In place of calculations or measurements, all entries below give a machine-learned model's estimate of what the named method would yield. Some random noise has been added.

Estimated r2SCAN | a substitutional B atom at the SiGe (110) face beneath a layer of antimony (remark: an idealized interface) | interface segregation energy (lowest-energy interface site minus semiconductor bulk site) | -0.7 eV
When the platinum silicide/germanium (111) heterointerface hosting P on a host lattice site (remark: an idealized interface) is treated with estimated r2SCAN, the segregation energy (energy change on moving the dopant from inside the semiconductor to its most stable interface site) is -0.9 eV.
This section concerns Pt2Sn3 on silicon (001) with Se substituting for Si at the interface (remark: an idealized interface), whose interface segregation energy (lowest-energy interface site minus semiconductor bulk site) in estimated r2SCAN is -1.8 eV.
Evaluating the dopant segregation energy (best interface site relative to the semiconductor interior, negative if the interface is preferred) for Ge at a site normally held by Si at the interface between ScPd3 and silicon (111) (remark: an idealized interface) with estimated r2SCAN gives -0.3 eV.
Within the estimated r2SCAN approximation, the energy of segregation (dopant at the optimal interface site minus dopant in the semiconductor) for the molybdenum mononitride/silicon (110) heterointerface hosting the Cr_i defect (remark: an idealized interface) takes the value -1.2 eV.
For reference, the estimated r2SCAN segregation energy (dopant energy at the best interface site minus that inside the semiconductor) for Mg on the Si sublattice at the interface of nickel germanide on silicon (111) (remark: an idealized interface) is -2.2 eV.
What does estimated r2SCAN give for the dopant segregation energy of an extra Sc atom between lattice sites at the buried interface of Ni5Ga3-covered silicon (111) (remark: an idealized interface)? -2.97 eV.
In the estimated r2SCAN description of the niobium-germanium/SiGe (110) heterointerface hosting an extra Ru atom between lattice sites (remark: an idealized interface), the segregation energy is about -2.2 eV.
Going by estimated r2SCAN, the interface segregation energy (referenced to the dopant inside the semiconductor, negative if the best interface site attracts it) for an extra Zn atom between lattice sites sitting between the NbIr3 film and the germanium (110) surface (remark: an idealized interface) should be about -2.5 eV.
For reference, the estimated r2SCAN dopant segregation energy for the chromium/silicon (001) heterointerface hosting the S_Si substitutional defect (remark: an idealized interface) is about -2.4 eV.
For reference, the estimated r2SCAN segregation energy (dopant energy at the best interface site minus that inside the semiconductor) for lanthanum disilicide on SiGe (001) with interstitial Cl at the interface (remark: an idealized interface) is -3.09 eV.
Density functional theory with estimated r2SCAN puts the interface segregation energy (lowest-energy interface site minus semiconductor bulk site) for the amorphous TiZrO4/germanium (001) heterointerface hosting interstitial Cu (remark: an idealized interface; a learned potential made the glass) at about -1.01 eV.
For the energy of segregation (dopant at the optimal interface site minus dopant in the semiconductor) of the C_Si substitutional defect at the interface of SiGe (110) with an overlayer of lanthanum (remark: an idealized interface), estimated r2SCAN yields -1.3 eV.
Our estimated r2SCAN estimate of the bulk-to-interface segregation energy for the Pt interstitial at the boundary between silicon (111) and a film of Zr5Si3 (remark: an idealized interface) is about -2.1 eV.
